Estimated by a model fitted to DFT

{"compound": "Ru(0001) on HfO2(110) (polar orthorhombic hafnia structure)", "method": "ML-estimated r2SCAN+rVV10", "remark": "this method failed a lab check: a work of adhesion's change between two substrates", "work of separation [J/m²]": 2}
{"compound": "Ru(10-11) [P6_3/mmc] on Fe3Al2Si4(001) [Cmcm]", "method": "ML-estimated r2SCAN+rVV10", "work of separation [J/m²]": 5.2}
{"compound": "I4/mmm TiH2(112) on Im-3m Mo(111)", "method": "ML-estimated r2SCAN+rVV10", "work of separation [J/m²]": 3.3}
{"compound": "CuSe2(010) [Pnnm] on ZnP2(001) [P4_32_12]", "method": "ML-estimated r2SCAN+rVV10", "remark": "this method failed a lab check: work of separation", "work of separation [J/m²]": 0.8}
{"compound": "BaAg2(011) [Imma] on Co(110) [Fm-3m]", "method": "ML-estimated r2SCAN+rVV10", "work of separation [J/m²]": 1.9}
{"compound": "MgSe(100) [Fm-3m] on ZnGa2O4(100) [Fd-3m]", "method": "ML-estimated r2SCAN+rVV10", "work of separation [J/m²]": 1.2}
{"compound": "W(100) [Pm-3n] on BN(100) [F-43m]", "method": "ML-estimated r2SCAN+rVV10", "remark": "this method failed a lab check: work of separation", "work of separation [J/m²]": 4.4}
{"compound": "Cu3Al(021) [Pmmn] on Pd3Sn(100) [Pm-3m]", "method": "ML-estimated r2SCAN+rVV10", "work of separation [J/m²]": 3.5}
{"compound": "Co2Si(100) [Pnma] on YNbO4(010) [C2/c]", "method": "ML-estimated r2SCAN+rVV10", "remark": "this method failed a lab check: work of separation", "work of separation [J/m²]": 1.6}
{"compound": "Nb4O5(201) [P4_2/nmc] on MoSe2(0001) [P6_3/mmc]", "method": "ML-estimated r2SCAN+rVV10", "remark": "this method failed a lab check: work of separation", "work of separation [J/m²]": 0.8}
{"compound": "Y2C3(100) [I-43d] on ZnTe(100) [F-43m]", "method": "ML-estimated r2SCAN+rVV10", "remark": "this method failed a lab check: work of separation", "work of separation [J/m²]": 1.6}
{"compound": "GeO2(10-11) [P3_121] on Ba2ZnBi2(010) [Ibam]", "method": "ML-estimated r2SCAN+rVV10", "work of separation [J/m²]": 1.4}
{"compound": "ZnSe(110) [F-43m] on PbTiO3(100) [Pm-3m]", "method": "ML-estimated r2SCAN+rVV10", "work of separation [J/m²]": 0.7}
{"compound": "MgAs4(100) [P4_12_12] on ZnGeN2(010) [Pna2_1]", "method": "ML-estimated r2SCAN+rVV10", "work of separation [J/m²]": 0.9}
{"compound": "Pt(110) [Fm-3m] on NaI(110) [Fm-3m]", "method": "ML-estimated r2SCAN+rVV10", "remark": "this method failed a lab check: work of separation", "work of separation [J/m²]": 1}
{"compound": "Cmcm ZrSi(010) on R3c BiAlO3(11-20)", "method": "ML-estimated r2SCAN+rVV10", "remark": "this method failed a lab check: work of separation", "work of separation [J/m²]": 1.8}
{"compound": "Ca(110) [Fm-3m] on Rb2PtCl6(110) [Fm-3m]", "method": "ML-estimated r2SCAN+rVV10", "remark": "this method failed a lab check: work of separation", "work of separation [J/m²]": 3.3}
{"compound": "Cu3Au(111) on CaTiO3(001) (orthorhombic perovskite structure)", "method": "ML-estimated r2SCAN+rVV10", "remark": "this method failed a lab check: a work of adhesion's change between two substrates", "work of separation [J/m²]": 0.9}
{"compound": "V6Si5(010) [Ibam] on FePt(101) [P4/mmm]", "method": "ML-estimated r2SCAN+rVV10", "work of separation [J/m²]": 4.2}
{"compound": "SiO2(001) [P4_32_12] on TbN(100) [Fm-3m]", "method": "ML-estimated r2SCAN+rVV10", "work of separation [J/m²]": 2}
{"compound": "CuAl2(211) [I4/mcm] on Ti(0001) [P6_3/mmc]", "method": "ML-estimated r2SCAN+rVV10", "work of separation [J/m²]": 3.8}
{"compound": "Ir(110) [Fm-3m] on ZrGe(001) [Pnma]", "method": "ML-estimated r2SCAN+rVV10", "work of separation [J/m²]": 4.5}
{"compound": "TaO2(110) [P4_2/mnm] on LiF(100) [Fm-3m]", "method": "ML-estimated r2SCAN+rVV10", "remark": "this method failed a lab check: work of separation", "work of separation [J/m²]": 0.8}
{"compound": "Fm-3m Ag(100) on P63/mmc Re(10-10)", "method": "ML-estimated r2SCAN+rVV10", "work of separation [J/m²]": 3.3}